Crystal	Method	Remark	Hole barrier from the first layer into the second layer [eV]
Ca0.5Pb0.5TiO3–KTa0.25Nb0.75O3 heterointerface, strained to NaTa0.5Sb0.5O3 (001)	an ML model of a dielectric-dependent hybrid with spin–orbit coupling	this method failed a lab check	1.50
KTaO3–Sr0.5Ca0.5Sn0.25Ti0.75O3 heterointerface, strained to KNbO3 (001)	an ML model of a dielectric-dependent hybrid with spin–orbit coupling	this method failed a lab check	-0.09
BaTiO3–CaZrO3 heterointerface, strained to LaScO3 (001)	an ML model of a dielectric-dependent hybrid with spin–orbit coupling	this method failed a lab check	0.84
KTa0.75Nb0.25O3–Sr0.5Pb0.5ZrO3 heterointerface, strained to SrZrO3 (001)	an ML model of a dielectric-dependent hybrid with spin–orbit coupling	this method failed a lab check	-0.66
β-(In0.25Ga0.75)2O3–β-Al0.75In0.25GaO3 heterointerface, strained to β-Al0.75Ga1.25O3 (001)	an ML model of a dielectric-dependent hybrid with spin–orbit coupling	this method failed a lab check	0.19
PbTiO3/Sr0.5Pb0.5SnO3 on KNbO3(001)	an ML model of a dielectric-dependent hybrid with spin–orbit coupling	this method failed a lab check	0.58
LaGaO3–AgTaO3 heterointerface, strained to NaTaO3 (001)	an ML model of a dielectric-dependent hybrid with spin–orbit coupling	this method failed a lab check	-0.79
K0.5Na0.5TaO3–KTaO3 heterointerface, strained to Ba0.5Pb0.5Zr0.5Ge0.5O3 (001)	an ML model of a dielectric-dependent hybrid with spin–orbit coupling	this method failed a lab check	0.01
β-Al0.75In0.5Ga0.75O3/β-AlIn0.5Ga0.5O3 on β-Ga2O3(−201)	an ML model of a dielectric-dependent hybrid with spin–orbit coupling	this method failed a lab check	0.07
KTaO3–Ba0.5Pb0.5TiO3 heterointerface, strained to KTaO3 (001)	an ML model of a dielectric-dependent hybrid with spin–orbit coupling	this method failed a lab check	-0.95
β-AlIn0.25Ga0.75O3/β-Al1.5In0.5O3 on β-Al0.75In0.5Ga0.75O3(010)	an ML model of a dielectric-dependent hybrid with spin–orbit coupling	this method failed a lab check	0.18
BaHf0.5Ti0.5O3–YScO3 heterointerface, strained to NaTaO3 (001)	an ML model of a dielectric-dependent hybrid with spin–orbit coupling	this method failed a lab check	-0.10
β-Al0.75In0.5Ga0.75O3–β-(Al0.75In0.25)2O3 heterointerface, strained to β-Al0.75In0.5Ga0.75O3 (001)	an ML model of a dielectric-dependent hybrid with spin–orbit coupling	this method failed a lab check	0.35
Ba0.5Pb0.5TiO3–Sr0.5Pb0.5SnO3 heterointerface, strained to KTaO3 (001)	an ML model of a dielectric-dependent hybrid with spin–orbit coupling	this method failed a lab check	0.32
β-Al1.5In0.25Ga0.25O3/β-Al1.25Ga0.75O3 on β-Al0.25Ga1.75O3(001)	an ML model of a dielectric-dependent hybrid with spin–orbit coupling	this method failed a lab check	-0.07
β-Al0.5In0.25Ga1.25O3–β-AlIn0.25Ga0.75O3 heterointerface, strained to β-AlIn0.25Ga0.75O3 (−201)	an ML model of a dielectric-dependent hybrid with spin–orbit coupling	this method failed a lab check	0.21